| crystal | symmetry | system | functional | remark | result |
|---|---|---|---|---|---|
| Mo alloyed with Se (T = 900 K) | - | - | ML-r2SCAN | - | grain-boundary segregation free energy ΔG_seg -1.41 eV |
| PrBi2O4Br | P4/mmm | Sb in an interstitial position, in the growth regime where the defect forms most readily | ML-r2SCAN with HSE06 band edges | further charges may be stable | ΔH_f (E_F = E_VBM + E_g/2) 1.87 eV |